Properties predicted by machine learning for materials that may not exist (not calculations).

| Crystal | Space group | Theory | Result |
|---|---|---|---|
| BaIr2Te6 | R3, no. 146 | ML-r²SCAN | vibrational Helmholtz free energy at 200 K -16 meV/atom |
| PrMn2O5 | Pbam | ML-r²SCAN | conduction-band polaron mass 4 m_e |